Estimates, from a fitted model

Columns: ML-estimated bandgap [eV]; ML-estimated shear modulus G [GPa]; ML-estimated Debye temperature θ_D [kelvins]
trigonal BaSr2As2 (P-3m1) 1.61 18.5 200
Tl2Ga3AgSn3Se12 1.54 15.1 180
NaGd(TeO3)2 3.81 25.9 290
CsSn0.48Ge0.52Br3 1.99 8.1 140
orthorhombic Sr3AlHO4 (Pnma) 5.35 52 430
Cs2SnCl5.46I0.54 3.41 5.7 130
Na4Cd0.94Hg0.06P2 1.51 13.6 270
Ba10Na2Si3GeS19 3.35 20.5 240